Estimates, from a fitted model

# ML-estimated bandgap [electronvolts]; ML-estimated volume per atom [Å³]; ML-estimated shear modulus μ [GPa]
Na3ScB1.9Fe0.1O6 = 4.18 11.2 38.7
Cs1.88Rb0.12AgBiI2Br4 = 2.19 39 8.5
Zn0.22Fe1.78CrO4 = 1.67 10.5 65
Ba0.94Mg0.06Ag2SiS4 (P3221, #154) = 2.62 23 18.8
Mn0.25Cd0.75B4S7 = 2.78 18.0 26.4
KGdZnS3 = 3.56 25 20.3
V2Co0.5Ni2.5O8 = 2.04 10.9 59
Zr0.88Hf0.12S0.97Se1.03 (P-3m1, #164) = 1.28 24 24.6
CsCo0.15Ni0.85F3 = 4.30 16.8 20.7
Cd0.05Hg0.95S = 1.38 25 14.3
Mg1.17Ti0.83Cl2 = 1.43 21 20.9
CsCo7S11 = 0.54 17.2 39.4
BiVF8 = 3.33 14.5 13.1
Fe0.9Sn0.1VO4 = 1.81 12.5 47.4
La1.1Bi0.9S3 = 1.03 25 29.6
Cu6P0.9S5N0.1Cl = 2.11 17.2 25.0
CsCeO2 = 3.04 21 32.7
ordered TlS1.5Se0.5 = 1.69 26 11.5
SrS2H2O8 = 8.10 12.0 19.1
SnO0.1Ge0.9S3 = 2.19 25 15.4
Mo0.99Re0.01Se2 (P63/mmc, #194) = 1.42 20 33.4
Ba3Al2S6 = 3.82 27 20.0
Zn2P = 1.29 18.1 36.2
Fe3BrO4 = 2.01 14.2 31.3